Neural-network predictions for real and hypothetical materials:

ML-HSE06 hybrid DFT run on tetragonal VK2Br2Cl4 [I4/m] finished: predicted bandgap energy = 2.05 eV
an ML model of the study of a defect (r²SCAN, against HSE06's band edges, with one trapped carrier's self-interaction removed) run on orthorhombic Ga2MgO4 [Pnma], vacant magnesium site (remark: further charges may be stable) finished: defect formation energy (DFE) with E_F at the center of the band gap, under defect-favoring growth conditions = 0.94 eV